Values estimated by a neural network for known or invented materials (not calculations):

crystal & symmetry & case & functional & E$_{vac}$ − E$_{VBM}$ [eV] \\
\hline
(101)-oriented Mn4 O5 surface & P4$_2$/nmc & from the bulk band edges & ML-DFT (r2SCAN) & 4.52 \\